Surrogate-model predictions for possibly hypothetical materials.

Calculations on monoclinic La2Y2Si2SnS11 (C2/c, no. 15) with ML-r2SCAN and r2SCAN+rVV10 yield a static dielectric constant of 17.8.

Calculations on triclinic CsSe4S5 (P1, no. 1) with ML-r2SCAN and r2SCAN+rVV10 yield a static dielectric constant of 6.7.

Calculations on monoclinic La2I2Br (C2/m, no. 12) with ML-r2SCAN and r2SCAN+rVV10 yield a static dielectric constant of 11.1.

With ML-DFT (r2SCAN), we obtain for monoclinic Cr3VO6 (P21, no. 4) a static dielectric constant of 14.1.

With ML-r2SCAN+U and HSE06, we obtain for triclinic Pa2MnGe3Mo3O17 (P1, no. 1) a static dielectric constant of 16.2.

With ML-DFT (r2SCAN), we obtain for triclinic Ba11Ra4ZrCo6O32 (P1, no. 1) a static dielectric constant of 23.7.

With ML-r2SCAN and HSE06, we obtain for triclinic CaNi2O5 (P-1, no. 2) a static dielectric constant of 10.8.

Calculations on orthorhombic Cu2SO4 (Fddd, no. 70) with ML-r2SCAN+rVV10 yield a static dielectric constant of 8.0.

Calculations on LiBO2 (I-42d) with ML-DFT (r2SCAN) yield a static dielectric constant of 7.2.

Calculations on orthorhombic Eu3Mg2Al6As17 (Amm2, no. 38) with ML-DFT (r2SCAN) yield a static dielectric constant of 16.1.

With ML-r2SCAN and HSE06, we obtain for TiGeF6 (Fm-3m) a static dielectric constant of 22.3.

Calculations on monoclinic CaGaSF3 (P21/c, no. 14) with ML-DFT (r2SCAN) yield a static dielectric constant of 10.1.

Calculations on orthorhombic CsAgZrSe2S (Cmcm, no. 63) with ML-DFT (r2SCAN) yield a static dielectric constant of 42.6.

With ML-HSEsol, we obtain for orthorhombic Na2SnP2 (Ibam, no. 72) a static dielectric constant of 14.5.

With ML-DFT (r2SCAN), we obtain for La3Si2O7I3 (P21) a static dielectric constant of 13.7.

Calculations on Pr7BiO8I8 (P4mm) with ML-r2SCAN+U and HSE06 yield a static dielectric constant of 15.3.

Calculations on tetragonal Ho2CuO4 (I4/mmm, no. 139) with ML-DFT (r2SCAN) yield a static dielectric constant of 18.7.

Calculations on Ba7Na4O9 (P-31m) with ML-DFT (r2SCAN) yield a static dielectric constant of 25.8.

Calculations on triclinic BiMnInO6 (P-1, no. 2) with ML-r2SCAN+U and HSE06 yield a static dielectric constant of 16.0.

Calculations on triclinic Ca4Zn4Cd7HgTe16 (P-1, no. 2) with ML-r2SCAN and r2SCAN+rVV10 yield a static dielectric constant of 12.7.

Calculations on trigonal TbAl2Ga6Bi3Te18 (P-3c1, no. 165) with ML-DFT (r2SCAN) yield a static dielectric constant of 16.6.

With ML-r2SCAN and r2SCAN+rVV10, we obtain for orthorhombic SrY2Se4 (Pnma, no. 62) a static dielectric constant of 15.1.

Calculations on orthorhombic Ni6AsP3O16 (Pmmn, no. 59) with ML-DFT (r2SCAN) yield a static dielectric constant of 8.0.

Calculations on KSr2TaO5 (P21/m) with ML-DFT (r2SCAN) yield a static dielectric constant of 14.3.